Approximate values from a learned model.

amorphous As21Sb46Ti22Se11 by ML-r2SCAN+rVV10 (remark: a learned potential made the glass) → mean coordination 4.9